Approximate values: calculated results with some random noise added.

For an Y–C defect pair (Y_Al–C_N) in wurtzite aluminum nitride (P6₃mc), we find the approximate HSE metastable (+3/+2) triple donor level above the valence band to be 0.81 eV.
Approximate PBE0 metastable (+1/0) donor level above the valence band for an O–O defect pair (Oᵢ–Oᵢ) in IGZO (P2/m, an ordered alloy): about 1.12 eV.
Density functional theory with approximate HSE puts the metastable (+3/+2) triple donor level above the valence band for a N–F defect pair (N_O–F_O) in bixbyite yttrium(III) oxide at 2.20 eV.
Applied to a vacancy–Te defect pair (V_As–Te_As) in zinc-blende aluminum arsenide (remark: Te_As–v_As can rearrange into a lower defect), approximate HSE gives the metastable (+2/+1) double donor level above the valence band as 0.8 eV.
For the metastable (−1/−2) double acceptor level above the valence band of interstitial O in HfZrO4 (Pc, an ordered alloy), approximate r²SCAN yields 0.97 eV.
In the case of a N–Ga defect pair (N_O–Ga_Zr) in monoclinic zirconium oxide, the metastable (+1/0) donor level above the valence band from approximate r²SCAN is about 1.11 eV.
The predicted metastable (−1/−2) double acceptor level above the valence band for a vacancy of Ge next to a vacancy of O in alpha-quartz GeO2 (P3121) (remark: v_Ge–v_O can rearrange into a lower defect), using approximate HSE, is 3.7 eV.
The approximate r²SCAN functional places the metastable (+1/0) donor level above the valence band for a S–Mg defect pair (S_O–Mg_Ga) in beta-gallia (C2/m) at 1.61 eV.
The metastable (−2/−3) triple acceptor level above the valence band for a H–Si defect pair (Hᵢ–Si_Hf) in hafnium orthosilicate (I4₁/amd) (remark: some electrons of Si_Hf–H_i(-3) may be the host's own), according to approximate r²SCAN, is 5.82 eV.
At the approximate HSE level, the metastable (−1/−2) double acceptor level above the valence band for Ge on La's site next to interstitial O in hexagonal La2O3 (P-3m1) is about 4.7 eV.
For a Si–F defect pair (Si_Hf–F_O) in ordered Hf₀.₅Zr₀.₅O₂ (Pc, an ordered alloy), we find the approximate r²SCAN metastable (0/−1) acceptor level above the valence band to be about 4.7 eV.
Within the approximate r²SCAN approximation, the metastable (0/−1) acceptor level above the valence band for a vacancy–N defect pair (V_O–N_O) in IGZO (P2/m, an ordered alloy) takes the value about 2.01 eV.
Based on approximate r²SCAN, the metastable (+5/+4) transition level above the valence band for a S–S defect pair (S_O–S_O) in monoclinic hafnium dioxide (P2₁/c) (remark: a level of S_O–S_O may be missing) is estimated at about 0.42 eV.
Note that the approximate r²SCAN metastable (+2/+1) double donor level above the valence band for a Sr–N defect pair (Sr_Hf–N_O) in m-hafnium dioxide is 1.61 eV.
